# Machine-learning estimates (not calculations)

ML-HSE06 with spin–orbit coupling predicts that the AlAs/In0.3125Al0.375Ga0.3125As0.8125P0.1875 heterojunction grown on GaAs(110) (remark: this method failed a lab check) has a conduction-band edge of In0.3125Al0.375Ga0.3125As0.8125P0.1875 above that of AlAs of 0.1 eV.